Surrogate-model predictions

Fm-3m Cu(111) on P63/m Sr3GaN3(0001) | ML-estimated r2SCAN+rVV10 (remark: this method failed a lab check: work of separation) | W_sep: 1.49 J m-2
I41/amd Sn(110) on P-6m2 WC(10-11) | ML-estimated r2SCAN+rVV10 | W_sep: 2.72 J m-2
MoP(0001) [P6̄m2]/BaCO₃(001) [Pnma] interface | ML-estimated r2SCAN+rVV10 (remark: this method failed a lab check: work of separation) | W_sep: 0.39 J m-2
Mo(100) [Im3̄m]/ZrSiS(001) [P4/nmm] interface | ML-estimated r2SCAN+rVV10 | W_sep: 2.5 J m-2
Cr₂AlC(0001) [P6₃/mmc]/CaO(100) [Fm3̄m] interface | ML-estimated r2SCAN+rVV10 (remark: this method failed a lab check: work of separation) | W_sep: 1.06 J m-2
ZnTe(100) [F4̄3m]/AlP(100) [F4̄3m] interface | ML-estimated r2SCAN+rVV10 | W_sep: 1.05 J m-2
NiO(100) [Fm3̄m]/Mg₃NF₃(100) [Pm3̄m] interface | ML-estimated r2SCAN+rVV10 | W_sep: 2.27 J m-2
Ru(101̄1) [P6₃/mmc]/LiTaO₃(112̄0) [R3c] interface | ML-estimated r2SCAN+rVV10 (remark: this method failed a lab check: work of separation) | W_sep: 1.79 J m-2
Co₂Si(001) [Pnma]/ZnSnF₆(011̄2) [R3̄] interface | ML-estimated r2SCAN+rVV10 (remark: this method failed a lab check: work of separation) | W_sep: 0.68 J m-2
TaRu(101) [P4/mmm]/BaSnO₃(110) [Pm3̄m] interface | ML-estimated r2SCAN+rVV10 (remark: this method failed a lab check: work of separation) | W_sep: 3.25 J m-2
NbRu(111) [P4/mmm]/PrMg(100) [Pm3̄m] interface | ML-estimated r2SCAN+rVV10 | W_sep: 3.62 J m-2
Pm-3m ThTe(110) on Fm-3m PbTe(100) | ML-estimated r2SCAN+rVV10 (remark: this method failed a lab check: work of separation) | W_sep: 1.06 J m-2
WSe₂(0001) [P6₃/mmc]/Nb₂O₅(100) [C2/c] interface | ML-estimated r2SCAN+rVV10 | W_sep: 0.38 J m-2
Hf₅Te₄(110) [I4/m]/CuBSe₂(110) [I4̄2d] interface | ML-estimated r2SCAN+rVV10 (remark: this method failed a lab check: work of separation) | W_sep: 0.73 J m-2
Nb₅Si₃(101) [I4/mcm]/Cr₂O₃(011̄2) [R3̄c] interface | ML-estimated r2SCAN+rVV10 (remark: this method failed a lab check: work of separation) | W_sep: 2.87 J m-2
Fd-3m Bi2Ir2O7(110) on F-43m GaSb(110) | ML-estimated r2SCAN+rVV10 (remark: this method failed a lab check: work of separation) | W_sep: 1.09 J m-2